# Surrogate-model predictions

According to ML-r2SCAN, a (11-26)-oriented rhombohedral intermetallic GaTi3 surface (R-3m) has a surface energy of 2.01 J/m2.

At the ML-r2SCAN+rVV10 with HSE06 band edges level, a Ga(010)/LiCl(001) stack shows an electron barrier of 4.37 eV.

According to ML-HSE06, monoclinic MgCd2SeS2 (Cc) has an estimated band gap of 2.59 eV.

According to ML-r2SCAN, a neutral Cu vacancy (V_Cu) in monoclinic KRb3Cu4F12 (potassium rubidium copper fluoride) (P21) (Cu-rich) has a formation energy of 3.08 eV.

At the ML-r2SCAN+rVV10 with HSE06 band edges level, monolayer WSi2N4 on Sn(100) (remark: this method failed a lab check) shows an electron barrier of 1.08 eV.

According to ML-r2SCAN+rVV10 with HSE06 band edges, monolayer WSSe (Se side down) on Ti3C2Cl2 (remark: this method failed a lab check) has an electron barrier of 1.35 eV.

At the ML-HSE06 + SOC level, Hg0.25Cd0.75S0.125Se0.875/Hg0.4375Zn0.5625Te on GaP(001) (remark: this method failed a lab check) shows an electron barrier from the first layer into the second of 0.64 eV.

According to ML-HSE06, monoclinic Nb2As4O15 (P21) has an estimated band gap of 4.90 eV.